Provenance: each value below was estimated by a machine-learned model emulating the named method, and none was calculated or measured. Some random noise has been added.

Note that the ML-predicted HSE06 total vacancy-dopant binding energy for a vacant site bordered by one B and one S in substitutional positions in germanium (remark: all defects neutral) is 2.6 eV.
In the ML-predicted r2SCAN+rVV10 description of an interface holding F at 9.0 atoms per nm² between RuAl(110) and Sr-ended orthorhombic perovskite-type SrHfO3(101) (remark: this method failed a lab check: a work of adhesion's change between two substrates), the relaxed separation energy per unit area is 1.6 J/m2.
For Sr substituting for Si adjacent to a single Cl interstitial in 3C-SiC, the ML-predicted HSE06 neutral-state binding energy is 1.8 eV.
With ML-predicted HSE06, the binding energy of the added interstitial for the complex formed when one F atom in an interstitial position joins the vacancy-dopant cluster TeV in germanium (remark: all defects neutral) is about 1.71 eV.
With ML-predicted r2SCAN, the segregation energy (energy change on moving the dopant from inside the semiconductor to its most stable interface site) for an extra F atom between lattice sites where Lu meets Si(001) (remark: an idealized interface) is -2.87 eV.
Based on ML-predicted r2SCAN, the interfacial segregation energy (energy at the preferred interface site, taking the semiconductor interior as zero) for a single Ag interstitial at the interface of La5Si3 on SiGe(001) (remark: an idealized interface) is estimated at about -3.2 eV.
The binding energy (separated minus paired, all defects neutral) for β-Ga2O3 with Zr occupying one Ga site sitting right next to one Hf atom in an interstitial position, according to ML-predicted HSE06, is about -0.96 eV.
In the case of a layer of Cr(110) on a substrate of N-ended ε-TaN-type TaN(11-21) with 1.3e15 atoms/cm² of C sandwiched between them (remark: not checked against measurements), the interfacial work of separation (both surfaces relaxed, impurity retained by the one that binds it more strongly) from ML-predicted r2SCAN is 2.52 J/m2.
Within the ML-predicted HSE06 approximation, the defect-defect binding energy for the 1NN complex of substitutional Te on the Ge site with Ru at an interstitial site in germanium (remark: all defects neutral) takes the value about 1.44 eV.
The ML-predicted HSE06 pair binding energy for a single Li adatom next to one H atom in place of a host S atom in monolayer MoS2 (remark: all defects neutral) is 1.42 eV.
As for Ni at an interstitial site sitting between the Mo3Si film and the Si(110) surface (remark: an idealized interface), the interface segregation energy (referenced to the dopant inside the semiconductor, negative if the best interface site attracts it) with ML-predicted r2SCAN comes out at -2.2 eV.
The segregation energy for the Ca/SiGe(001) heterointerface hosting one Zr atom in an interstitial position (remark: an idealized interface), according to ML-predicted r2SCAN, is -1.17 eV.
Checked the ML-predicted HSE06 binding energy (cost of moving the two defects far apart, all species neutral) for a single vanadium atom replacing B directly beside the Nb_i defect in BN (F-43m) and got about 1.6 eV.
Going by ML-predicted r2SCAN, the interface segregation energy for In on a host lattice site where Sc (hcp) meets Ge(110) (remark: an idealized interface) should be -1.5 eV.
For the binding energy (separated minus paired, all defects neutral) for the 1NN complex of a single Y atom replacing Si with a vacant Si site in SiGe (F-43m), the ML-predicted HSE06 value is 3.4 eV.
